Surrogate-model predictions

ML-predicted HSE06 predicts that Nb on Al's site next to interstitial Cl in alpha-Al2O3 (space group R-3c) has a binding energy (positive if they attract) (Nb_Al(-2) + Cl_i(-1) → Nb_Al–Cl_i(-3)) of 0.54 eV.

ML-predicted HSE06 gives Cd on Hf's site next to N on O's site in HfO2 (space group Pca21) a binding energy (positive if they attract) (Fermi level at the host's own trapped hole's level) of 1.95 eV.

surrogate HSE06 gives a substitutional boron impurity at the silicon site complexed with copper in an interstitial position in alpha-quartz silicon(IV) oxide (space group P3221) a binding energy (positive if they attract) (Fermi level at the valence band's top) of 0.88 eV.

ML-HSE06 predicts that Mg on Al's site next to interstitial Cl in wurtzite AlN (space group P63mc) has a binding energy (positive if they attract) (between neutral defects) of 3.61 eV.

ML-HSE06 gives B on Si's site next to F on C's site in 4H-SiC (space group P63mc) a binding energy (positive if they attract) (B_Si(-1) + F_C(+3) → B_Si–F_C(+2)) of 3.14 eV.

ML-estimated HSE06 gives a substitutional cadmium impurity complexed with a substitutional selenium impurity in elemental silicon a binding energy (positive if they attract) (Cd_Si(-1) + Se_Si(+1) → Cd_Si–Se_Si(0)) of 2.31 eV.

ML-HSE06 gives interstitial Be next to interstitial Ga in wurtzite GaN (space group P63mc) a binding energy (positive if they attract) (Be_i(+2) + Ga_i(+1) → Be_i–Ga_i(+3)) of -0.6 eV.